These calculated values have been blurred a little, so none is exact.

According to approximate hybrid DFT (HSE06), the association energy (C_{O}⁻ + Sr_{Hf}²⁻ -> (C_{O}-Sr_{Hf})³⁻, isolated defects minus complex) for C substituting for O paired with Sr substituting for Hf (C_{O}–Sr_{Hf}) in monoclinic hafnium oxide (P21/c, #14) equals about 0.2 eV.
[approximate DFT (r2SCAN)] The segregation energy E_seg from the GaN interior for interstitial H at the In0.25Ga0.75N/GaN(0001) interface (areal density 0.95 × 10¹⁴ cm⁻²) is -0.60 eV.
Q: What is the approximate hybrid DFT (HSE06) barrier to migration along the (0 0 1) plane for Ti hopping between interstitial positions in bulk 2H-tungsten disulfide (1+ charge state, unpaired electrons: 3)? A: 0.74 eV.
Here the peak energy of the highest guest-atom jump for Ge migration by the vacancy mechanism in SiC (P63mc, 4H, on Si's site, paired with a vacancy of Si, charge -2, unpaired electrons: 2) is given by approximate hybrid DFT (HSE06) as about 2.4 eV.
For Fd-3m Ge(100) on I4mm BaSrTi2O6(110) [perovskite (100)], the approximate r2SCAN+rVV10 with HSE06 band edges valence-band edge of Ge above that of BaSrTi2O6 is about 3.34 eV.
The approximate DFT (r2SCAN) functional places the E(Ga site, 8th atomic layer of GaAs) − E(main interface site) for Mn incorporated on Al or Ga sites at the Al0.5Ga0.5As/GaAs(001) heterojunction interface (areal density 1.56 × 10¹⁴ cm⁻²) at about 0.01 eV.
